Li4Be3(PO4)3Br (P-43n) by ML-HSE06 hybrid DFT -> estimated minimum direct band gap 7.71 eV
Li$_{6}$Mn$_{6}$Al$_{11}$Ni$_{4}$ (I4$_{1}$/amd) by ML-r2SCAN meta-GGA -> total solar absorptance of an opaque surface 42.2 %